Machine-learning estimates, not calculations

[ML-estimated r2SCAN] SiC (P63mc), vacancy-mediated tin diffusion, 4H, on C's site, paired with a vacancy of C, charge -1: migration barrier = 5.55 eV
[surrogate HSE06] GeO2 (P42/mnm), Cr migration by the interstitial mechanism, rutile, charge +3: migration energy = 1.65 eV
[surrogate HSE06] fluorite CaF2, Cu(Ca) diffusing via V(Ca) in the -3 charge state: migration barrier = 1.69 eV
[surrogate r2SCAN] SnO2 (P42/mnm), migration of interstitial Ga, rutile, charge +1: rate-limiting migration barrier = 0.7 eV